* CaFe2B2N (I4/mmm): ML-r2SCAN ω_p 2.77 eV
* Pbcm PbO(100) on P63mc ZnO(11-20), fit 2: ML-r2SCAN+rVV10 with HSE06 band edges valence band offset E_v(film) − E_v(substrate) 0.76 eV
* Ni₃InN (Pm3̄m, #221): ML-PBEsol bulk modulus B_0 209 GPa
* CsRb2SrBr5 (Immm), (010) surface, from the bulk band edges: ML-HSE06 VBM depth below vacuum 6.80 eV
* ScIn₃ (Pm3̄m, #221), neutral In-site vacancy (V_{In}), In-rich: ML-r2SCAN formation energy E_f 0.37 eV
* P21212 Pd7Se4(100) on Pnma Sb2S3(100): ML-r2SCAN+rVV10 with HSE06 band edges (remark: this method failed a lab check) Schottky barrier height for electrons 0.79 eV
* TaLaAlHfOx glass (Ta:La:Al:Hf = 50:22:20:8): ML-r2SCAN (remark: a learned potential made the glass) total dielectric constant (electronic + ionic) 17.9
* ScNbCCo (F4̄3m, #216): ML-r2SCAN ω_p 2.95 eV